Machine-learning estimates, not calculations

According to ML-predicted r2SCAN+rVV10, Fd$\bar{3}$m Si(111) with a Pm$\bar{3}$m VTc(111) overlayer (remark: this method failed a lab check: work of separation) has a separation work of 4.63 J m-2.
At the ML-predicted r2SCAN+rVV10 level, Pm$\bar{3}$m TbZn(110) with a Pm$\bar{3}$n Mo$_{3}$Ga(100) overlayer shows a separation work of 3.39 J m-2.
According to ML-predicted r2SCAN+rVV10, F$\bar{4}$3m LuNiSb(110) with a Fm$\bar{3}$m GeTe(110) overlayer has a separation work of 1.87 J m-2.
At the ML-predicted r2SCAN+rVV10 level, Pnma SrHfO$_{3}$(010) with a Pm$\bar{3}$m KNiF$_{3}$(100) overlayer shows a separation work of 2.3 J m-2.